| Compound | Functional | Remark | E-modulus [GPa] |
|---|---|---|---|
| non-crystalline Si–Mg–B–O–N (26.2 at.% Si, 9.2 at.% Mg, 3.1 at.% B, 52.3 at.% O and 9.2 at.% N) | ML-r2SCAN+rVV10 | a learned potential made the glass | 92 |
| amorphous Al65Si22Y13 oxide | ML-r2SCAN+rVV10 | a learned potential made the glass | 121 |